These calculated values have been blurred a little, so none is exact

Compound & Space group & System & Theory & Remark & Result \\
\hline
C & Fd-3m & S on C's site next to S on C's site & approximate HSE & - & transition level ε(0/-) measured from the VBM 3.53 eV \\
beta-gallium oxide & - & defect pair of carbon at the oxygen position and calcium at the gallium position & approximate HSE & the host may rearrange around C_O–Ca_Ga(+3); C_O–Ca_Ga(+3) may not be converged & binding energy of the complex (C_O[4+] + Ca_Ga[-] → (C_O-Ca_Ga)[3+], > 0 is attractive) 1.27 eV \\
4H-silicon carbide & - & defect pair of oxygen at the carbon position and a carbon monovacancy & approximate HSE & - & transition level ε(0/-) measured from the VBM 2.77 eV \\
SiGe & F-43m & Zr migration by the interstitial mechanism, ordered zinc-blende, charge 0, unpaired electrons: 2 & approximate HSE & - & migration barrier in all three dimensions 2.23 eV \\
low quartz (silica) & - & defect pair of carbon at the silicon position and hafnium at the silicon position & approximate HSE & C_Si–Hf_Si can rearrange into a lower defect & transition level ε(+/0) measured from the VBM 1.17 eV \\
cubic Y2O3 & Ia-3 & F on O's site next to Ge on Y's site & approximate HSE & - & transition level ε(0/-) measured from the VBM 4.71 eV \\
GaAs (gallium arsenide) & - & defect pair of a gallium antisite on the arsenic site and zinc at the gallium position & approximate HSE & - & binding energy of the complex (Fermi energy at mid-gap, > 0 is attractive) 0.49 eV \\
Si (silicon) & - & defect pair of a lattice vacancy and an oxygen interstitial & approximate HSE & - & binding energy of the complex (V_Si[0] + O_i[0] → (V_Si-O_i)[0], > 0 is attractive) 2.24 eV \\